Ba2Cu6RhZn (Fm-3m) by ML-r2SCAN meta-GGA -> imaginary part of the interband dielectric function at 1 eV 22.8
CaIn6Cu2 (P4/mmm) by ML-r2SCAN meta-GGA -> imaginary part of the interband dielectric function at 1 eV 68
orthorhombic V4AuAl (Cmmm, No. 65) by ML-r2SCAN meta-GGA -> imaginary part of the interband dielectric function at 1 eV 34.5
tetragonal Sr2YIn9 (P4/mmm, No. 123) by ML-r2SCAN meta-GGA -> imaginary part of the interband dielectric function at 1 eV 51.0
PuY2Se4 (Cmcm) by ML-r2SCAN+rVV10 -> imaginary part of the interband dielectric function at 1 eV 7.4
orthorhombic Pd4InSn (Pmc21, No. 26) by ML-r2SCAN meta-GGA -> imaginary part of the interband dielectric function at 1 eV 38.8
rhombohedral Zr3Bi8Se (R-3, No. 148) by ML-r2SCAN+rVV10 -> imaginary part of the interband dielectric function at 1 eV 40.2
hexagonal V2AsC (P63/mmc, No. 194) by ML-r2SCAN meta-GGA -> imaginary part of the interband dielectric function at 1 eV 40.3
tetragonal Ba8MgGa7Ag7Pd (P-4m2, No. 115) by ML-r2SCAN+rVV10 -> imaginary part of the interband dielectric function at 1 eV 29.1
Ba5SrSb4 (C2/m) by ML-r2SCAN+rVV10 -> imaginary part of the interband dielectric function at 1 eV 1.79
tetragonal Zr8FeGePdPt (P4/mmm, No. 123) by ML-r2SCAN meta-GGA -> imaginary part of the interband dielectric function at 1 eV 46.0
orthorhombic Hf16Ta2Mn3Al2Ru (C222, No. 21) by ML-r2SCAN meta-GGA -> imaginary part of the interband dielectric function at 1 eV 47.2
trigonal Sc2ZrC2 (P-3m1, No. 164) by ML-r2SCAN meta-GGA -> imaginary part of the interband dielectric function at 1 eV 13.1
hexagonal HfRhIr (P63/mmc, No. 194) by ML-r2SCAN meta-GGA -> imaginary part of the interband dielectric function at 1 eV 20.7
orthorhombic La4Sb3Se (Cmmm, No. 65) by ML-r2SCAN+rVV10 -> imaginary part of the interband dielectric function at 1 eV 1.01
trigonal AuTi2Si3 (P-3m1, No. 164) by ML-r2SCAN meta-GGA -> imaginary part of the interband dielectric function at 1 eV 34.8
triclinic ScMnRuGa2 (P-1, No. 2) by ML-r2SCAN meta-GGA -> imaginary part of the interband dielectric function at 1 eV 33.1
monoclinic La6CSe3O2 (C2/m, No. 12) by ML-r2SCAN+rVV10 -> imaginary part of the interband dielectric function at 1 eV 11.1
monoclinic Y6CuTe5 (C2/m, No. 12) by ML-r2SCAN+rVV10 -> imaginary part of the interband dielectric function at 1 eV 18.3
rhombohedral CaLaRh (R-3m, No. 166) by ML-r2SCAN meta-GGA -> imaginary part of the interband dielectric function at 1 eV 29.1
orthorhombic Nb5Ru6Zn (Cmmm, No. 65) by ML-r2SCAN meta-GGA -> imaginary part of the interband dielectric function at 1 eV 33.9
orthorhombic Sc3ZrBi4 (Cmmm, No. 65) by ML-r2SCAN meta-GGA -> imaginary part of the interband dielectric function at 1 eV 13.5
monoclinic Pt4Pd2In (C2/m, No. 12) by ML-r2SCAN meta-GGA -> imaginary part of the interband dielectric function at 1 eV 61
tetragonal Co5Ag2Zn (I4/mmm, No. 139) by ML-r2SCAN meta-GGA -> imaginary part of the interband dielectric function at 1 eV 40.5
PtP4 (C2/m) by ML-r2SCAN meta-GGA -> imaginary part of the interband dielectric function at 1 eV 13.0
La4SnSbSe2 (P2/m) by ML-r2SCAN+rVV10 -> imaginary part of the interband dielectric function at 1 eV 5.8
orthorhombic Co5Pt4Ga (Cmmm, No. 65) by ML-r2SCAN meta-GGA -> imaginary part of the interband dielectric function at 1 eV 45.3
tetragonal Eu2As2Te (I4/mmm, No. 139) by ML-r2SCAN+rVV10 -> imaginary part of the interband dielectric function at 1 eV 16.6
NaGa2SiPd3 (P2/m) by ML-r2SCAN meta-GGA -> imaginary part of the interband dielectric function at 1 eV 29.5
ScPt2Ga (P4/mmm) by ML-r2SCAN meta-GGA -> imaginary part of the interband dielectric function at 1 eV 29.5
HfZrPd2Sr2Ga2 (P-4m2) by ML-r2SCAN meta-GGA -> imaginary part of the interband dielectric function at 1 eV 25.4
orthorhombic Ba3Ni2Li9 (Immm, No. 71) by ML-r2SCAN meta-GGA -> imaginary part of the interband dielectric function at 1 eV 27.1